Output of a DFT surrogate (not simulated directly).

ML-r2SCAN meta-GGA run on LaHfCo in P4/nmm finished: plasma frequency = 4.46 eV
ML-r²SCAN+rVV10 run on K2GaAlTe4 (102) surface in I-42m, #121 finished: surface energy = 0.39 J/m2